Estimates for ideal, clean interfaces

crystal	theory	remark	work of separation W$_{sep}$ [J/m2]
Ti$_{2}$N(110) covered by Cu(111)	surrogate r2SCAN+rVV10	this method has passed no lab check, and failed one on pairs that react	3.04
Cu$_{2}$O(110) covered by LaS(100)	surrogate r2SCAN+rVV10	this method failed a lab check: work of separation	1.89